Task: estimate the ML-r2SCAN meta-GGA result for cadmium indium telluride (CdIn2Te4) (space group #82) (remark: without LO-TO splitting).
Answer: highest zone-center phonon frequency 174 cm-1